Estimates for ideal, clean interfaces

crystal & functional & remark & work of separation [J/m^2] \\
\hline
Pt2Si(112) [I4/mmm] deposited on SrS(100) [Fm-3m] & surrogate r2SCAN+rVV10 & this method failed a lab check: work of separation & 1 \\
Cu3Au(100) [Pm-3m] deposited on ZrNi3(10-10) [P6_3/mmc] & surrogate r2SCAN+rVV10 & - & 3.91 \\
Au(100) [Fm-3m] deposited on BaHI(001) [P4/nmm] & surrogate r2SCAN+rVV10 & this method failed a lab check: work of separation & 0.54 \\
ScPtSb(110) [F-43m] deposited on ZnSiAs2(110) [I-42d] & surrogate r2SCAN+rVV10 & - & 1.41 \\
Ta2Si(211) [I4/mcm] deposited on Cr(110) [Im-3m] & surrogate r2SCAN+rVV10 & - & 4.33 \\
MnGa(001) [P4/mmm] deposited on Ag(100) [Fm-3m] & surrogate r2SCAN+rVV10 & - & 2.63 \\
I4/mmm NbGa3(112) on Fdd2 Sr3P4(010) & surrogate r2SCAN+rVV10 & this method failed a lab check: work of separation & 1.24 \\
Ag(111) [Fm-3m] deposited on ZrTe(10-11) [P-6m2] & surrogate r2SCAN+rVV10 & - & 1.81 \\
P4/mbm Ta3B2(100) on Pm-3m HfRu(100) & surrogate r2SCAN+rVV10 & - & 6.27 \\
NbC(100) [Fm-3m] deposited on ScAlN2(010) [Pmc2_1] [wurtzite (10-10)] & surrogate r2SCAN+rVV10 & this method failed a lab check: work of separation & 1.84 \\
MoSi2(001) [I4/mmm] deposited on Th(111) [Fm-3m] & surrogate r2SCAN+rVV10 & - & 3.54 \\
V(110) on LaOCl(001) (matlockite structure) & surrogate r2SCAN+rVV10 & this method failed a lab check: a work of adhesion's change between two substrates & 0.94 \\
Co2MnSi(110) [Fm-3m] deposited on Ca3AsN(100) [Pnma] & surrogate r2SCAN+rVV10 & this method failed a lab check: work of separation & 1.38 \\
Pnma MgB4(101) on F-43m ZnSe(110) & surrogate r2SCAN+rVV10 & - & 1.18 \\
HoTl(110) [Pm-3m] deposited on BaCO3(001) [Pnma] & surrogate r2SCAN+rVV10 & this method failed a lab check: work of separation & 1.03 \\
Hf3Ge2(100) [P4/mbm] deposited on Mo5Si3(110) [I4/mcm] & surrogate r2SCAN+rVV10 & - & 3.97 \\
Pt2B(0001) [P6_3/mmc] deposited on BaTiF6(10-10) [R-3m] & surrogate r2SCAN+rVV10 & this method failed a lab check: work of separation & 0.41 \\
CrB(010) [Cmcm] deposited on Ce2N2Se(01-11) [P-3m1] & surrogate r2SCAN+rVV10 & this method failed a lab check: work of separation & 2.42 \\
P4/mmm NbRu(111) on Pnma Ni3B(001) & surrogate r2SCAN+rVV10 & - & 5.07 \\
Si3Ge(112) [P-4m2] [diamond structure (110)] deposited on Rb2O(110) [Fm-3m] & surrogate r2SCAN+rVV10 & - & 0.97 \\
Ta(110)/IrO2(110) & surrogate r2SCAN+rVV10 & this method has passed no lab check, and failed one on pairs that react & 4.99 \\
Sn(110) [I4_1/amd] deposited on TaSb2(10-1) [C2/m] & surrogate r2SCAN+rVV10 & - & 1.05 \\
YF3(010) [Pnma] deposited on La2Zr2O7(110) [Fd-3m] & surrogate r2SCAN+rVV10 & - & 0.75 \\
LaGa2(10-11) [P6/mmm] deposited on Sr2NBr(10-14) [R-3m] & surrogate r2SCAN+rVV10 & this method failed a lab check: work of separation & 0.83 \\
Sc3InN(110) [Pm-3m] deposited on DyH2(111) [Fm-3m] & surrogate r2SCAN+rVV10 & - & 1.43 \\
W2B(211) [I4/mcm] deposited on Co2FeAl(100) [Fm-3m] & surrogate r2SCAN+rVV10 & - & 4.93 \\
LaSn3(100) [Pm-3m] deposited on In(101) [I4/mmm] & surrogate r2SCAN+rVV10 & - & 1.27 \\
Nb5Te4(100) [I4/m] deposited on Sc3InN(110) [Pm-3m] & surrogate r2SCAN+rVV10 & - & 1.08 \\
CuZn(110) on V-ended V2AlC(0001) (211 MAX structure) & surrogate r2SCAN+rVV10 & this method has passed no lab check, and failed one on pairs that react & 4.09 \\
Co2MnSn(100) [Fm-3m] deposited on PdCu3(110) [Pm-3m] & surrogate r2SCAN+rVV10 & - & 3.77 \\
SrTl(100) [Pm-3m] deposited on AgScSe2(10-10) [P-3m1] & surrogate r2SCAN+rVV10 & this method failed a lab check: work of separation & 1.65 \\
TaSb2(20-1) [C2/m] deposited on CuI(11-20) [P6_3mc] & surrogate r2SCAN+rVV10 & this method failed a lab check: work of separation & 0.39 \\